monoclinic Br3 Sb1 Zn3 (Pm) by ML-HSE06 => estimated VBM–CBM gap 1.77 eV
monoclinic Cu3 Hf1 O5 (C2) by ML-r²SCAN+rVV10 => mean κ_lat at 300 K with no phonon–isotope scattering (r2SCAN phonon BTE) 6.5 W/m-K